Estimates from a network trained on simulations for materials that may not exist (not simulated directly).

1. InFeSiAgRh (space group Cmmm, No. 65), Rh_i migration, path: the easiest: ML-r2SCAN on a learned potential's paths migration barrier 0.81 eV
2. SrGa4O7 (space group C2/c, No. 15), Sr_i migration, ion charge: 2, path: the easiest: ML-HSE06 on a learned potential's paths migration barrier 0.60 eV
3. KNaMo3O10 (space group Pnma, No. 62), Na vacancy hopping, ion charge: 1, path: the easiest: ML-r2SCAN on a learned potential's paths migration barrier 1.27 eV
4. CaZn2C5 (space group P-1, No. 2), Ca vacancy hopping, path: the easiest: ML-r2SCAN on a learned potential's paths migration barrier 1.37 eV